Surrogate-model predictions

Compound & Functional & Remark & Work of interfacial separation [J/m²] \\
\hline
P4/mmm CoPt(001) on R-3m KLaO2(10-14) & estimated r2SCAN+rVV10 & this method failed a lab check: work of separation & 0.9 \\
P-3m1 PtSe2(0001) on Fm-3m DyH2(111) & estimated r2SCAN+rVV10 & - & 1.7 \\
Cu$_{2}$ZnSiS$_{4}$(010) with a CsS(011) overlayer & estimated r2SCAN+rVV10 & - & 0.3 \\
PbTe(100) with a TaAs(001) overlayer & estimated r2SCAN+rVV10 & this method failed a lab check: work of separation & 1.6 \\